# Approximate values from a learned model for possibly hypothetical materials (not first-principles results)

* ordered AgCd₀.₅Hg₁.₅GaS₄ in P1: ML-r²SCAN static dielectric constant ε_0 13.5
* TlHf₉TaO₂₁ in I4₁/amd: ML-r²SCAN static dielectric constant ε_0 24.7
* Sr₂ZnAs₂ in Cmc2₁: ML-r²SCAN and r²SCAN+rVV10 static dielectric constant ε_0 16.2
* Al₃AsSe₃ in Cm: ML-r²SCAN and r²SCAN+rVV10 static dielectric constant ε_0 8.8
* CaSmCuO₃F in P4/nmm: ML-r²SCAN and HSE06 static dielectric constant ε_0 15.9
* LuB₇O₁₂ in R3̄m: ML-r²SCAN static dielectric constant ε_0 5.14
* SrP₆N₁₂H₄ in Cmc2₁: ML-r²SCAN static dielectric constant ε_0 8.2
* NiPtTeO6 in P42nm: ML-r²SCAN+U and HSE06 static dielectric constant ε_0 10.1
* HfSi₂O₆ in Pnnm: ML-r²SCAN static dielectric constant ε_0 7.5
* Ag₃PdSc₃O₈ in C2/m: ML-r²SCAN static dielectric constant ε_0 12.0
* Pr7AlNb8O32 in C2: ML-r²SCAN static dielectric constant ε_0 21.7
* BaCO₃ in Pnma: ML-r²SCAN static dielectric constant ε_0 7.5
* Zn₆Co₁₁As₃O₁₇ in Pna2₁: ML-r²SCAN static dielectric constant ε_0 10.4
* CaMnHf₂Se₆ in P312: ML-r²SCAN static dielectric constant ε_0 22.3
* Li₅Ca₃Sn₄O₁₂ in C2/m: ML-r²SCAN+U static dielectric constant ε_0 20.6
* LiInSc₄S₈ in Cm: ML-r²SCAN and PBEsol+U static dielectric constant ε_0 18.1
* NaPuSeS in R3m: ML-r²SCAN and r²SCAN+rVV10 static dielectric constant ε_0 14.3
* Pr₄Al₃BiO₁₂ in Cm: ML-r²SCAN static dielectric constant ε_0 37.0
* Ag₂MnSiSe₄ in Pc: ML-r²SCANh static dielectric constant ε_0 8.8
* Cs₂CdHfS₄ in Fddd: ML-r²SCAN and r²SCAN+rVV10 static dielectric constant ε_0 7.4
* weberite-type Gd₃NbO₇ in Cmcm: ML-r²SCAN and HSE06 static dielectric constant ε_0 52.0
* B2PS in P-3m1: ML-r²SCAN static dielectric constant ε_0 6.9
* ordered Cs₀.₅Rb₁.₅Ba₂GaNb₃O₁₂ in R3m: ML-PBEsol+U static dielectric constant ε_0 73
* PoO₂ in Pnma: ML-r²SCAN static dielectric constant ε_0 110
* Rb₂Si₃O₇ in P6₃/mmc: ML-r²SCANh static dielectric constant ε_0 6.8
* CsNbCl6 in C2/c: ML-r²SCAN and r²SCAN+rVV10 static dielectric constant ε_0 7.1
* Sr₂BiRhO₆ in C2/m: ML-r²SCAN static dielectric constant ε_0 26.1
* Gd2WO6 in P212121: ML-r²SCAN+U, with HSE06's ε∞ static dielectric constant ε_0 19.4
* AlIn₂Ga₉Sb₁₂ in P1̄: ML-r²SCAN static dielectric constant ε_0 16.4
* MgBeTe₂ in I4̄2d: ML-r²SCAN, with PBEsol+U's ε∞ static dielectric constant ε_0 8.5
* SrUP₂O₇ in C2/m: ML-r²SCAN static dielectric constant ε_0 10.9
* BaSc2Ge3O10 in P21/m: ML-PBE0 static dielectric constant ε_0 11.2